Machine-learning estimates for possibly hypothetical materials (not first-principles results).

Calculations on defect chalcopyrite HgAl2Te4 with ML-r2SCAN and r2SCAN+rVV10 yield a high-frequency dielectric constant of 8.
Calculations on trirutile ZnSb2O6(100) deposited on B1 LiF(100) with ML-r2SCAN+rVV10 with HSE06 band edges yield a VBO (ZnSb2O6 relative to LiF) of 1.5 eV.
Calculations on Mn4Sn9Ge3Se16 (C2/m) (at a temperature of 300 K) with ML-r2SCAN+rVV10 yield a κ_lat without phonon-isotope scattering of 0.8 W/m·K.
Calculations on the CaZrTi2O7 (010) surface (C2/c) with ML-r²SCAN yield an E_vac − E_VBM of 6.9 eV.
With ML-r2SCAN with HSE06 band edges, we obtain for CaSi on ZnO(0001) (remark: this method failed a lab check) a Schottky barrier to the conduction band of -0.8 eV.
With ML-HSE, we obtain for CaAgP (P6_3mc) an estimated band-gap energy of 0.7 eV.
Calculations on amorphous gallium-arsenic-tellurium (26 at.% Ga, 6 at.% As and 68 at.% Te) with ML-r2SCAN+rVV10 (remark: a learned potential made the glass) yield a density ρ of 5.4 g/cm³.
Calculations on Cu3Al2 (R-3m) with ML-r²SCAN yield an estimated band-gap energy of 0.0 eV.
Calculations on amorphous Zr44La25Ta20Hf11 oxide with ML-r2SCAN+rVV10 (remark: a learned potential made the glass) yield a density ρ of 6.7 g/cm³.
With ML-r²SCAN, we obtain for a dilute W solute in iridium (Ir) (Fm-3m) an enthalpy of solution from the pure element of -1.2 eV.
With ML-r²SCAN, we obtain for the (0001) surface of Mg4Au2Sn (R-3m) a specific surface energy of 0.6 J/m².
Calculations on Cs4SnTe3 (P4_2/mnm) with ML-r2SCAN+rVV10 yield a bulk modulus of 12 GPa.
With ML-r²SCAN, we obtain for Ca4Ti2B3C3 (Cmcm) a shear modulus G of 49 GPa.
Calculations on Nb6V3O11 (C2/c) with ML-r2SCAN+U yield a CBM effective mass of 4 m0.
Calculations on the YGe–BP(110) interface with ML-r²SCAN yield an interfacial energy σ of 0.6 J/m².
With ML-r²SCAN, we obtain for Sc4CuMg (P4/mmm) an estimated band-gap energy of 0.0 eV.
Calculations on the Zr5Te4–3C-SiC(001) interface with ML-r²SCAN yield an interfacial energy σ of 1.8 J/m².
Calculations on antisite selenium on the gallium sublattice in calcium selenogallate (CaGa2Se4) (I-4) with ML-r2SCAN with HSE06 band edges (remark: further charges may be stable) yield a (+/0) thermodynamic transition level above the valence band edge of 1.2 eV.
With ML-r²SCAN, we obtain for Mg4Np2CdBi3O17 (C2/c) a m_h* of 5 m0.
With ML-HSE06 + SOC, we obtain for the Zn0.625Mg0.375S0.375Se0.625/Al0.25Ga0.75As0.8125Sb0.1875 heterojunction, coherently strained to (001)-oriented GaAs (remark: this method failed a lab check) a CBO (Al0.25Ga0.75As0.8125Sb0.1875 relative to Zn0.625Mg0.375S0.375Se0.625) of 0.1 eV.
Calculations on trigonal MgBe2N2(0001) deposited on tetragonal Cu2HgSiTe4(103) with ML-r2SCAN+rVV10 with HSE06 band edges yield a VBO (MgBe2N2 relative to Cu2HgSiTe4) of -1.0 eV.
With ML-r²SCAN, we obtain for Ag2NpO4 (C2/m) a bulk modulus of 74 GPa.
With ML-r2SCAN+rVV10, we obtain for the ZrSiTe–ZrS3 monolayer interface an unrelaxed W_sep of 0.3 J/m².
Calculations on K3Cu4Ag2As3 (Cc) with ML-HSE yield an estimated band-gap energy of 1.3 eV.